Surrogate-model predictions

formula  symmetry  system  method  remark  result
ordered Hf0.5Zr0.5O2  #7  pair made of the O vacancy and Cu in an interstitial position, ordered alloy structure  ML-DFT-HSE06  shallow levels aren't counted  transition level above valence band (+3/+1) 3.3 eV
cubic diamond (C)  -  pair made of an In substitutional and a Si substitutional  surrogate DFT-HSE06  shallow levels aren't counted  transition level above valence band (+1/0) 2.24 eV
2H-AlN  -  pair made of a Fe dopant on an Al site and a Si dopant on an Al site  ML-predicted DFT-HSE06  shallow levels aren't counted  transition level above valence band (+1/0) 2.74 eV
cubic BN  -  pair made of a F dopant on a N site and an O dopant on a N site  ML-predicted DFT-HSE06  shallow levels aren't counted  transition level above valence band (+1/-1) 4.66 eV
baddeleyite (ZrO2)  -  pair made of an Al dopant on a Zr site and a W dopant on a Zr site  ML-DFT-HSE06  shallow levels aren't counted  transition level above valence band (-1/-2) 4.97 eV
4H-SiC  P63mc  Lu on C's site next to Sc on Si's site  estimated DFT-HSE06  shallow levels aren't counted  transition level above valence band (+2/+1) 0.81 eV
α-Al2O3  R-3c  Ba on Al's site next to W on Al's site  ML-predicted DFT-HSE06  shallow levels aren't counted  transition level above valence band (-2/-3) 7.67 eV
α-quartz SiO2  #154  pair made of an As dopant on a Si site and an Y dopant on a Si site  ML-predicted DFT-HSE06  shallow levels aren't counted  transition level above valence band (+2/+1) 0.18 eV